Machine-learning estimates, not calculations

Within ML-estimated r2SCAN+rVV10, Pd₇Se₂(001) on top of Ir(100) is found to have a work of separation of 3.59 J/m².
Within ML-estimated r2SCAN+rVV10, bcc W(100) on top of Ti₂AlC(0001) is found to have a work of separation of 4.81 J/m².
VNi₃(001) on top of SnF₄(001) was studied in ML-estimated r2SCAN+rVV10 (remark: this method failed a lab check: work of separation), where its work of separation equals 1.96 J/m².
Mo₂C(101) on top of Ir(100) was studied in ML-estimated r2SCAN+rVV10, where its work of separation equals 5.23 J/m².
F-43m AlSb(111)A on P63/mmc MoS2(0001) was studied in ML-estimated r2SCAN+rVV10, where its work of separation equals 0.27 J/m².
Within ML-estimated r2SCAN+rVV10, ScSi(001) on top of TbMg(100) is found to have a work of separation of 2.31 J/m².
Within ML-estimated r2SCAN+rVV10, Pm-3m LuPd(110) on P4/mmm FePt(101) is found to have a work of separation of 3.46 J/m².
Within ML-estimated r2SCAN+rVV10, CoAl(110) on top of KZnF₃(100) (remark: this method failed a lab check: work of separation) is found to have a work of separation of 1.21 J/m².
P4/mmm FeNi(100) on Fm-3m LaMg3(111) was studied in ML-estimated r2SCAN+rVV10, where its work of separation equals 3.07 J/m².
cubic HfO₂(111) on top of Cu₂ZnSiS₄(010) was studied in ML-estimated r2SCAN+rVV10, where its work of separation equals 0.73 J/m².
HoRh(100) on top of TiSb₂(110) was studied in ML-estimated r2SCAN+rVV10, where its work of separation equals 3.16 J/m².
Within ML-estimated r2SCAN+rVV10, P63/mcm Hf5Si3(10-10) on P6/mmm ZrB2(0001) is found to have a work of separation of 5.36 J/m².